Approximate values from a learned model for materials that may not exist (not simulated directly).

compound  space group  theory  density of states at the Fermi level with spin-orbit coupling [per eV per atom]
ErMoS  C2/m  ML-r²SCAN+rVV10  0.351
YRh₂CoC  P4/mmm  ML-r2SCAN  0.213